{"compound": "Ni(111) on B-ended ReB2(0001) (rhenium diboride structure)", "method": "ML-r2SCAN+rVV10", "remark": "this method failed a lab check", "work of separation [J m-2]": 3.79}
{"compound": "AgSnGeTe3", "space_group": "P2_1/m", "system": "neutral vacant silver site, under silver-rich conditions", "method": "ML-r2SCAN+rVV10", "defect formation enthalpy ΔHf [eV]": 0.34}
{"compound": "Cs2ZrCl2F4", "space_group": "C2/m", "method": "ML-DFT (r2SCAN)", "heat of formation [eV atom⁻¹]": -3.25}
{"compound": "Cu5Cd2BeGe2Te10", "space_group": "I-4", "system": "(001) surface", "method": "ML-RPBE", "RPBE ΔE_ads(*H) [eV]": 0.57}
{"compound": "1L-BiOCl/VSe2", "method": "ML-r2SCAN+rVV10 with HSE06 band edges", "remark": "this method failed a lab check", "Ec − EF at the interface [eV]": 0.55}
{"compound": "ZrO2", "space_group": "Pnma", "system": "iron atom occupying a zirconium lattice site", "method": "ML-hybrid DFT (HSE06)", "remark": "further charges may be stable", "(1+/0) CTL above the VBM [eV]": 0.50}
{"compound": "amorphous La57Pt33Te5Ta5 oxide", "method": "ML-r2SCAN+rVV10", "remark": "a learned potential made the glass", "E [GPa]": 71}
{"compound": "monoclinic BaMo2TeO9", "system": "arsenic atom occupying a barium lattice site, optimal growth conditions for forming the defect", "method": "ML-r2SCAN with HSE06 band edges", "remark": "further charges may be stable", "formation energy for EF in the middle of the band gap [eV]": 1.20}
{"compound": "orthorhombic InOF(101)/t-ZrO2(001) junction", "method": "ML-r2SCAN+rVV10 with HSE06 band edges", "valence band offset Ev(InOF) − Ev(ZrO2) [eV]": 0.04}
{"compound": "CuZn(110) coating on LiF(110) (rock salt type)", "method": "ML-r2SCAN+rVV10 with HSE06 band edges", "Ec − EF at the interface [eV]": 5.93}
{"compound": "TiInSb6", "space_group": "P4/mmm", "system": "(113) slab", "method": "ML-DFT (r2SCAN)", "E_surf [J m-2]": 0.39}
{"compound": "Fe26Pt3", "space_group": "R-3m", "method": "ML-DFT (r2SCAN)", "heat of formation [eV atom⁻¹]": -0.08}
{"compound": "Sr3Ga6IrRu5", "space_group": "P-6", "method": "ML-DFT (r2SCAN)", "intrinsic resistivity at 300 K [uOhm cm]": 73}
{"compound": "non-crystalline B43Ta57", "method": "ML-DFT (r2SCAN)", "remark": "a learned potential made the glass", "energy of formation from the elements [eV atom⁻¹]": -0.34}
{"compound": "Zn3WO6", "space_group": "I-42m", "method": "ML-DFT (r2SCAN)", "hole effective mass [mₑ]": 2.47}
{"compound": "Mo(110) coating on Hf-terminated SrHfO3(101) (orthorhombic perovskite type)", "method": "ML-r2SCAN+rVV10", "remark": "this method failed a lab check", "work of separation [J m-2]": 1.81}
{"compound": "Lu3O4", "space_group": "Pnma", "system": "(001) surface", "method": "ML-DFT (r2SCAN)", "E_surf [J m-2]": 1.24}
{"compound": "RuW on amorphous ZrO2", "method": "ML-DFT (r2SCAN)", "remark": "a learned potential made the glass", "work of separation W_sep without relaxation [J m-2]": 2.64}
{"compound": "UO2", "space_group": "Pbca", "method": "ML-hybrid DFT (HSE06)", "predicted bandgap [eV]": 2.26}
{"compound": "Ba3Nb2O8", "space_group": "P1", "method": "ML-r2SCANh", "ion-clamped dielectric constant": 3.40}
{"compound": "non-crystalline Si0.59La0.22Zr0.19OxNy (N/(N+O) = 0.23)", "method": "ML-r2SCAN+rVV10", "remark": "a learned potential made the glass", "density (d) [g/cc]": 4.16}
{"compound": "amorphous N79P21", "method": "ML-DFT (r2SCAN)", "remark": "a learned potential made the glass", "energy of formation from the elements [eV atom⁻¹]": -0.39}
{"compound": "Mn(SO4)2·2H2O", "space_group": "P-1", "method": "ML-r2SCAN+U", "modulus of elasticity in shear [GPa]": 21.3}
{"compound": "BaGaSnH", "space_group": "P3m1", "system": "nitrogen atom occupying a tin lattice site", "method": "ML-r2SCAN with HSE06 band edges", "remark": "further charges may be stable", "(1+/0) CTL above the VBM [eV]": 0.43}
{"compound": "non-crystalline Si0.67Al0.33OxNy (N/(N+O) = 0.21)", "method": "ML-DFT (r2SCAN)", "remark": "a learned potential made the glass", "form. energy [eV atom⁻¹]": -2.51}
{"compound": "Ra3ZnTa2O9", "space_group": "P-3m1", "method": "ML-DFT (r2SCAN)", "heat of formation [eV atom⁻¹]": -3.05}
{"compound": "amorphous SiO2/HfO2 with an oxide layer of 75% Li and 25% Th", "method": "ML-DFT (r2SCAN)", "remark": "a learned potential made the glass; this method failed a lab check; the HfO2 is largely crystalline", "Vth change [V]": -0.838}
{"compound": "non-crystalline Ge0.2Si0.2Te0.6", "method": "ML-DFT (r2SCAN)", "remark": "a learned potential made the glass", "zero-frequency dielectric constant": 15.6}
{"compound": "CsB2H7", "space_group": "P4122", "system": "(102) surface", "method": "ML-DFT (r2SCAN)", "E_surf [J m-2]": 0.07}
{"compound": "CaMoO4", "space_group": "Cmcm", "method": "ML-hybrid DFT (HSE06)", "ion-clamped dielectric constant": 2.99}
{"compound": "SrTa7CoSi3", "space_group": "P6_3", "method": "ML-DFT (r2SCAN)", "modulus of elasticity in shear [GPa]": 77}
{"compound": "Pr3ReO8", "space_group": "P2_1/c", "method": "ML-hybrid DFT (HSE06)", "remark": "4f levels left out", "predicted bandgap [eV]": 3.07}